# A fitted model's guesses for possibly hypothetical materials (not first-principles results)

SiO2 (01-11) (P3221) deposited on SrS (100) (Fm-3m) by ML-r²SCAN+rVV10 with HSE06 band edges -> VBM of the film relative to the substrate -2.7 eV
rhombohedral AsO2F in R32 by ML-r²SCAN -> estimated E_gap 3.0 eV
rhombohedral Ag3TeSe3At in R3m by ML-r²SCAN+rVV10 -> hole eff. mass 0.7 m_0
triclinic Pr2TiO4(GeN2) in P-1 by ML-r²SCAN+rVV10 -> incompressibility 168 GPa
(10-12) hexagonal LuFe6Ge6 surface in P6/mmm by ML-r²SCAN -> electron work function 4.2 eV
MnAl18ZnCo20 in R-3m by ML-r²SCAN -> enthalpy of formation -0.5 eV per atom
Lu2NiO4 in Cccm by ML-r²SCAN+U and HSE06 -> ε∞ 4.1
orthorhombic La6Al2AgHg7 in Cmcm by ML-r²SCAN -> resistivity ρ at 300 K 138 μΩ cm
orthorhombic Ti12V6Ru6N5 in Pmmm by ML-r²SCAN -> enthalpy of formation -1.0 eV per atom
amorphous Ge0.25Si0.07Sb0.04Se0.47S0.17 by ML-r²SCAN+D3 (remark: a learned potential made the glass) -> energy of formation per atom -0.2 eV per atom
tetragonal CrAl2Ni9 in P4/mmm by ML-r²SCAN -> enthalpy of formation -0.3 eV per atom
orthorhombic Mg2Nb2VSb3Rh4 in Pmmm by ML-r²SCAN, quasi-harmonic to first order -> r2SCAN-calculated average linear thermal expansivity at T = 300 K 9 ×10⁻⁶ K⁻¹
cubic CaZnCd6O8 in P-43m by ML-r²SCAN -> me* 0.16 m_0
monoclinic MgZr2S4 in P2/m by ML-HSE06 -> estimated E_gap 0.0 eV
R-3 CaPtF6(01-12) on R-3c Al2O3(0001) by ML-r²SCAN+rVV10 with HSE06 band edges -> VBM of the film relative to the substrate -0.9 eV
amorphous Ga48Zn28Sb24 oxide by ML-r²SCAN+rVV10 (remark: a learned potential made the glass) -> ΔE_form -1.8 eV per atom